# Estimates from a network trained on simulations (not calculations)

Calculations on P-3m1 Sb2Te(0001) on R-3c LaCuO3(11-20) with ML-r²SCAN+rVV10 yield a work function of Sb₂Te minus that of LaCuO₃ of -1.73 eV.